Approximate values from a learned model for real and hypothetical materials (not calculations):

| Formula | Method | Remark | Schottky barrier height for electrons [eV] |
|---|---|---|---|
| monolayer PtTe<sub>2</sub> on a NbC(100) electrode | ML-r2SCAN+rVV10 with HSE06 band edges | this method failed a lab check | 0.5 |
| monolayer PbI<sub>2</sub> on an Ir(110) electrode | ML-r2SCAN+rVV10 with HSE06 band edges | this method failed a lab check | 0.6 |
| monolayer PdS<sub>2</sub> on a W(111) electrode | ML-r2SCAN+rVV10 with HSE06 band edges | this method failed a lab check | 1.3 |
| monolayer MoSi<sub>2</sub>N<sub>4</sub> on an As(01-12) electrode | ML-r2SCAN+rVV10 with HSE06 band edges | this method failed a lab check | 0.8 |
| monolayer MoSe<sub>2</sub> on a TaS<sub>2</sub> electrode | ML-r2SCAN+rVV10 with HSE06 band edges | this method failed a lab check | 1.8 |
| monolayer phosphorene on a ZrN(100) electrode | ML-r2SCAN+rVV10 with HSE06 band edges | this method failed a lab check | 0.1 |
| monolayer α-In2Se3 (octahedral In down) on 1T-TaSe2 | ML-r2SCAN+rVV10 with HSE06 band edges | this method failed a lab check | -0.1 |
| monolayer HfS2 on Ag(111) | ML-r2SCAN+rVV10 with HSE06 band edges | this method failed a lab check | 0.2 |
| monolayer MoSSe (S side down) on Fe(110) | ML-r2SCAN+rVV10 with HSE06 band edges | this method failed a lab check | 0.6 |
| monolayer MoSe<sub>2</sub> on a TiN(100) electrode | ML-r2SCAN+rVV10 with HSE06 band edges | this method failed a lab check | 0.2 |
| monolayer SnS<sub>2</sub> on a Ti(0001) electrode | ML-r2SCAN+rVV10 with HSE06 band edges | this method failed a lab check | 1.1 |
| monolayer ZrSe<sub>3</sub> on a Ti(0001) electrode | ML-r2SCAN+rVV10 with HSE06 band edges | this method failed a lab check | 0.1 |
| monolayer BiOI on a NiSi<sub>2</sub>(110) electrode | ML-r2SCAN+rVV10 with HSE06 band edges | this method failed a lab check | -0.2 |
| monolayer phosphorene on a Pt<sub>3</sub>Sn(111) electrode | ML-r2SCAN+rVV10 with HSE06 band edges | this method failed a lab check | 0.4 |
| monolayer h-BN on a Nb<sub>2</sub>CS<sub>2</sub> electrode | ML-r2SCAN+rVV10 with HSE06 band edges | this method failed a lab check | 4.0 |
| monolayer MoSe<sub>2</sub> on a Pt<sub>3</sub>Sn(111) electrode | ML-r2SCAN+rVV10 with HSE06 band edges | this method failed a lab check | 0.8 |